Estimates, from a fitted model

# ML-estimated static dielectric constant ε_s
Cs2Mo2FeO8 8.0
La₂MgSe₆Sn (#14) 20
Cd0.2Cu0.8O 12
MgNb₂S₆ (#60) 23
BrMoO₈VW 11
Ba₀.₉₅Mg₀.₀₅TiO₃ 190
Ca₂O₁₅Re₂Si₂Zn₂ 10
Cl₂Cs₅NaO₁₂S₄ 6.3
ZrI₁.₉₃₈Br₁.₂₉₂ 7.4
GeNi₂S₄ 13
Ba₁₁O₂₈SiV₆ 13
Pr₀.₂La₀.₈SeIO₃ 11
CaHfHo₂Nb₂O₁₁ 24
Be0.6Mg0.4O 9
Na₂S₆TeTi 15
Li0.95Na0.05Br 13
S₃ScTl₃ 32
CaMgO₆PrTa 22
As₃Mo₂O₁₈Sr₃Tb 11
MgN₈TiV₂ 15
Cr₃F₁₀Na 6.3
GeO₆OsPb (#149) 25
GeNd₂O₉Ti₂ 27
Al₂Ba₂O₉Ti₂ 15
BrIPb 28
Te₂YTa₀.₈As₀.₂Ce₀.₀₁₆O₆.₀₃₂ 22
EuO₆PtTa 18
Sb₄Si₃ 17
Sr₀.₀₁Ca₀.₉₉O 12
CaO₈Si₂Sm₂ 12
ZnSiSb2 14
B₂BaFe₂O₇ 12